Surrogate-model predictions for possibly hypothetical materials.

Task: estimate the ML-r2SCAN+rVV10 result for amorphous Ti85B15 oxide (remark: a learned potential made the glass).
Answer: Young's modulus E 113 GPa

Q: What does ML-r2SCAN+rVV10 give for amorphous Si69Mg31 oxynitride with 54% N (remark: a learned potential made the glass)?
A: The Young's modulus E is 161 GPa.

Q: What does ML-DFT-r2SCAN give for molybdenum-magnesium-boron glass (49 at.% Mo, 9 at.% Mg and 42 at.% B) (remark: a learned potential made the glass; the modulus is about 15% above a fully relaxed glass's)?
A: The Young's modulus E is 232 GPa.

Q: What does ML-r2SCAN+rVV10 give for Al20.6Hf11Zr5.1O63.2 glass (remark: a learned potential made the glass)?
A: The Young's modulus E is 152 GPa.

Task: estimate the ML-DFT-r2SCAN result for amorphous Zr59Ta23Al18 (remark: a learned potential made the glass; the modulus is about 15% above a fully relaxed glass's).
Answer: Young's modulus E 92 GPa

Task: estimate the ML-r2SCAN+rVV10 result for amorphous Sn43In40Ga17 oxide (remark: a learned potential made the glass).
Answer: Young's modulus E 119 GPa

Q: What does ML-r2SCAN+rVV10 give for arsenic-tellurium-selenium glass (20 at.% As, 58 at.% Te and 22 at.% Se) (remark: a learned potential made the glass)?
A: The Young's modulus E is 17.8 GPa.

Task: estimate the ML-DFT-r2SCAN result for non-crystalline tungsten-platinum-cobalt-boron (51 at.% W, 21 at.% Pt, 18 at.% Co and 10 at.% B) (remark: a learned potential made the glass; the modulus is about 15% above a fully relaxed glass's).
Answer: Young's modulus E 192 GPa

Q: What does ML-r2SCAN+rVV10 give for amorphous Mg84Ba16 oxide (remark: a learned potential made the glass)?
A: The Young's modulus E is 92 GPa.

Q: What does ML-r2SCAN+rVV10 give for gallium-germanium-arsenic-selenium glass (22 at.% Ga, 13 at.% Ge, 38 at.% As and 27 at.% Se) (remark: a learned potential made the glass)?
A: The Young's modulus E is 40.9 GPa.

Q: What does ML-r2SCAN+rVV10 give for In24.6Hf8.3Zn6.7O60.3 glass (remark: a learned potential made the glass)?
A: The Young's modulus E is 112 GPa.

Task: estimate the ML-DFT-r2SCAN result for non-crystalline titanium-tungsten (55 at.% Ti and 45 at.% W) (remark: a learned potential made the glass; the modulus is about 15% above a fully relaxed glass's).
Answer: Young's modulus E 122 GPa

Q: What does ML-r2SCAN+rVV10 give for Al26.8Zn16.5O56.7 glass (remark: a learned potential made the glass)?
A: The Young's modulus E is 123 GPa.

Q: What does ML-r2SCAN+rVV10 give for La27.4Al3.9Si3.9Zr3.5O61.5 glass (remark: a learned potential made the glass)?
A: The Young's modulus E is 85 GPa.

Q: What does ML-r2SCAN+rVV10 give for Si26.5Ti8B1.8O47.8N15.9 glass (remark: a learned potential made the glass)?
A: The Young's modulus E is 101 GPa.

Q: What does ML-r2SCAN+rVV10 give for P28.6La2.2O58.2N11.1 glass (remark: a learned potential made the glass)?
A: The Young's modulus E is 66 GPa.

Task: estimate the ML-r2SCAN+rVV10 result for Al19.9Hf10.7Ta7.7O44.5N17.3 glass (remark: a learned potential made the glass).
Answer: Young's modulus E 158 GPa

Task: estimate the ML-r2SCAN+rVV10 result for Zr12Hf11Al8.5Sc3.9O64.6 glass (remark: a learned potential made the glass).
Answer: Young's modulus E 144 GPa

Q: What does ML-r2SCAN+rVV10 give for Zr22.7Ti10.7O66.7 glass (remark: a learned potential made the glass)?
A: The Young's modulus E is 136 GPa.

Q: What does ML-r2SCAN+rVV10 give for Nb27.7La1.2O71.1 glass (remark: a learned potential made the glass)?
A: The Young's modulus E is 64 GPa.

Task: estimate the ML-r2SCAN+rVV10 result for Ca33.1Bi13.5O53.4 glass (remark: a learned potential made the glass).
Answer: Young's modulus E 57 GPa

Q: What does ML-r2SCAN+rVV10 give for amorphous Hf46C29Ta25 oxide (remark: a learned potential made the glass)?
A: The Young's modulus E is 95 GPa.

Q: What does ML-r2SCAN+rVV10 give for Zn28.8Al16.9O54.2 glass (remark: a learned potential made the glass)?
A: The Young's modulus E is 102 GPa.

Task: estimate the ML-r2SCAN+rVV10 result for indium-germanium-tellurium-selenium glass (19 at.% In, 20 at.% Ge, 27 at.% Te and 34 at.% Se) (remark: a learned potential made the glass).
Answer: Young's modulus E 26.3 GPa